ML estimates for known or invented materials (not calculations):

formula  symmetry  system  functional  remark  result
Hf2Pd3Au  P4mm  (110) surface  ML-r²SCAN  -  workfunction 4.40 eV
Tl(0001) on NaTaO3(120) (orthorhombic perovskite structure)  -  -  ML-r²SCAN+rVV10  this method failed a lab check  work of separation W_sep 0.31 J m-2
Pm-3m TmIn3(111) on R-3c AlF3(0001)  -  -  ML-r²SCAN+rVV10 with HSE06 band edges  this method failed a lab check; 4f levels left out  n-type Schottky barrier 2.92 eV
Ca3Pt3Ga8  #12  -  ML-r²SCAN  -  ħω_p 3.73 eV
Sr2CdZnO2Te2  P-3  -  ML-r²SCAN  -  mh* 0.77 mₑ
non-crystalline Ag-Ge-Zn-S (22 at.% Ge, 13 at.% Zn and 8 at.% S, balance Ag)  -  -  ML-r²SCAN+rVV10  a learned potential made the glass  density ρ 8.02 g/cm³
TiAl3(112) (I4/mmm)/BaGeF6(11-20) (R-3m) junction, coincidence cell 3  -  -  ML-r²SCAN+rVV10  this method failed a lab check  work of separation W_sep 0.46 J m-2
Mg2Rh3Ge  #65  -  ML-r²SCAN  -  elastic shear modulus 86 GPa
Nb2GeC(10-12) slab  #194  -  ML-r²SCAN+rVV10  -  workfunction 3.73 eV
Ba8CoTi3Si8O32(001) slab  #75  from the bulk band edges  ML-HSE  -  IP 6.23 eV
SnInGaAs2(10-10) slab  #186  -  ML-r²SCAN  -  surface energy σ 0.57 J m-2
1T-TaS2/monolayer MoSe2 contact  -  -  ML-r²SCAN+rVV10  -  unrelaxed W_sep 0.34 J m-2
Pb(111)/CaF2(111)  -  -  ML-r²SCAN+rVV10 with HSE06 band edges  -  n-type Schottky barrier 3.60 eV
MnPdPt2O6  #146  -  ML-HSE  -  electronic dielectric constant 10.5
Ca in contact with GaP(100)  -  -  ML-r²SCAN  -  energy per unit interface area -2.73 J m-2
Sr6SeS5  #12  point defect Se_Sr, at the allowed chemical potentials that minimize its formation energy  ML-r²SCAN+rVV10 with HSE06 band edges  further charges may be stable  defect formation energy E^f for a mid-gap Fermi level 2.22 eV